These calculated values have been blurred a little, so none is exact

quartz-type GeO2, Fe(i) [+3], unpaired electrons: 5 by approximate HSE06 => energy barrier for diffusion (excluding formation) (along [0 0 1]) 0.76 eV
Y2O3 (Ia-3), Cu in interstitial configuration [+1], bixbyite by approximate r2SCAN (remark: The test that the top is a first-order saddle didn't settle) => migration barrier (in all three dimensions) 0.78 eV
HfSiO4, +1 state of vacancy-assisted Cl on O sites (with V_O), zircon-type by approximate r2SCAN (remark: At the highest saddle the closed shell isn't the lowest electronic state) => diffusion barrier (in all three dimensions) 4.24 eV
ZnSe (F-43m), Cl hopping via vacancies, zinc-blende, on Se's site, paired with a vacancy of Se, charge +3 by approximate HSE06 (remark: The guest and the vacancy have formal charges of one sign, so they may repel, and be kept together only by the definition) => migration energy (in all three dimensions) 2.03 eV